Estimates from a network trained on simulations for known or invented materials (not calculations).

We ran ML-r²SCAN on Ca2NiAl in Pmm2 and found that its imaginary part of the interband dielectric function at 1.25 eV is 17.7.
We ran ML-r²SCAN on Y18Ti9Zn4In3Pd2 in Pmm2 and found that its imaginary part of the interband dielectric function at 1.25 eV is 30.8.